Surrogate-model predictions

PdCu3(110)/NiAs(10-10) by ML-r2SCAN+rVV10 → work of separation (WoS) 2.64 J/m²
ferroelectric orthorhombic ZrO2(110)/AlInAs2(100) [zincblende (110)] by ML-r2SCAN+rVV10 → work of separation (WoS) 1.21 J/m²
Ge(111)/K2Se(111) by ML-r2SCAN+rVV10 → work of separation (WoS) 0.44 J/m²
Pnma TiB(001) on Pnnm RuSb2(110) by ML-r2SCAN+rVV10 (remark: this method failed a lab check: work of separation) → work of separation (WoS) 2.35 J/m²
LaCu2(10-11)/RbHoSe2(0001) by ML-r2SCAN+rVV10 (remark: this method failed a lab check: work of separation) → work of separation (WoS) 0.35 J/m²
Mo(111)/NbGe2(0001) by ML-r2SCAN+rVV10 → work of separation (WoS) 3.89 J/m²
RbCaF3(100)/GaSb(100) by ML-r2SCAN+rVV10 → work of separation (WoS) 0.58 J/m²
Ce(001) bonded to SrO(001) by ML-r2SCAN+rVV10 (remark: this method failed a lab check: a work of adhesion's change between two substrates) → interfacial cleavage energy 1.1 J/m²
Be(0001) bonded to polar orthorhombic hafnia-structured HfO2(110) by ML-r2SCAN+rVV10 (remark: this method failed a lab check: a work of adhesion's change between two substrates) → interfacial cleavage energy 1.57 J/m²
NbIr(110)/MgAl2C2(10-11) by ML-r2SCAN+rVV10 (remark: this method failed a lab check: work of separation) → work of separation (WoS) 2.79 J/m²
Pm-3m SrTl(110) on Pn-3m SiC2N4(110) by ML-r2SCAN+rVV10 (remark: this method failed a lab check: work of separation) → work of separation (WoS) 0.81 J/m²
Pm-3m BaNbO3(110) on Fm-3m Li2Te(110) by ML-r2SCAN+rVV10 (remark: this method failed a lab check: work of separation) → work of separation (WoS) 0.93 J/m²
V8N(110)/Nd2O2Te(103) by ML-r2SCAN+rVV10 (remark: this method failed a lab check: work of separation) → work of separation (WoS) 2.03 J/m²
P-3m1 MgAl2C2(10-11) on P-3m1 Tm2O2S(0001) by ML-r2SCAN+rVV10 → work of separation (WoS) 1.55 J/m²
Rh(110)/LuNiSb(110) by ML-r2SCAN+rVV10 (remark: this method failed a lab check: work of separation) → work of separation (WoS) 3.44 J/m²
Zr2Ni(110)/Sc3InN(111) by ML-r2SCAN+rVV10 → work of separation (WoS) 3.37 J/m²